Formula  Space group  Method  Estimated band-gap deformation potential dE_g/d ln V [eV]
Mn2GeMoO8  Cmmm  ML-r²SCAN+U  3.78